# Learned estimates of DFT results for real and hypothetical materials (not calculations)

compound; space group; system; functional; result
Ag3BiTe3; P213; -; ML-hybrid DFT (HSE06); predicted least direct gap with spin-orbit coupling 0.98 eV
RhV2Ir3; P4/mmm; -; ML-DFT (r2SCAN); log moment slope with log volume 7.38
monoclinic F2OS; P2_1/c; -; ML-DFT (r2SCAN); bulk over shear modulus 1.75
YbGdH2I4; P-6m2; -; ML-r2SCAN+rVV10; electron density of states mass 14.6 m_e
Pa-3 PtP2(110) on Fm-3m YP(100); -; -; ML-r2SCAN+rVV10; shortest distance across 2.28 Å
tetragonal SbZr8; I4/mmm; -; ML-DFT (r2SCAN); mean interband ε2 from 800 to 2500 nm 54.1
triclinic Mn5O10V2; P-1; (010) surface plane; ML-DFT (r2SCAN); predicted gap at face 1.07 eV
rhombohedral Cl6CuK2Li; R-3; -; ML-r2SCAN+rVV10; density 2.61 g/cm³
tetragonal MgTi4Zn8; I4/mmm; -; ML-DFT (r2SCAN); lowest plasma frequency 2.21 eV
monoclinic AlB2S3; C2/m; -; ML-r2SCAN and r2SCAN+rVV10; birefringence 0.446
trigonal Cu3GaSe4Sr; P3_221; -; ML-DFT (r2SCAN); elastic constant (C12) 44 GPa
rhombohedral AgF6Ir; R-3; -; ML-DFT (r2SCAN); Young's modulus 20.1 GPa
triclinic Ag2BaGeS3Se; P1; -; ML-r2SCAN+rVV10 and r2SCAN; largest clamped film e31f 0.253 C/m²
monoclinic SrTi2Zn2; P2_1; -; ML-DFT (r2SCAN); interband ε2 (2 eV) 18.5
monoclinic O3STi; C2/m; -; ML-r2SCAN+rVV10; predicted least direct gap 1.21 eV
tetragonal PtRuSc2; P4/mmm; -; ML-DFT (r2SCAN); formation energy with spin-orbit coupling -1.01 eV/atom
tetragonal La3Mg2Pd; P4/mmm; -; ML-DFT (r2SCAN); interband ε2 (1 eV) 33.3
orthorhombic MoO7Si2; Pnc2; T = 300 K; ML-DFT (r2SCAN); median lifetime (heat carriers) 1.69 ps
orthorhombic AlSbSe3; Cmc2_1; -; ML-hybrid DFT (HSE06); predicted least direct gap with spin-orbit coupling 1.95 eV
Sr2PtIn3; P-6m2; -; ML-DFT (r2SCAN); bulk over shear modulus 2.03
Bi4Te2At4SeS; P3; -; ML-r2SCAN+rVV10; density 7.45 g/cm³
tetragonal Cr2CuPt; I-4m2; -; ML-DFT (r2SCAN); reflectance (650 nm) 55.1 %
triclinic C18H18Ir2; P-1; -; ML-r2SCAN+rVV10 shifted to the HSE06 gap; birefringence at long wavelengths 0.29
orthorhombic HgO12Se2Sr2Te; Pbcn; -; ML-DFT (r2SCAN); cohesive energy with spin-orbit coupling 3.94 eV/atom